La2HfO4 [I4/mmm, tetragonal]
functional: ML-r2SCAN
predicted band gap: 0.00 eV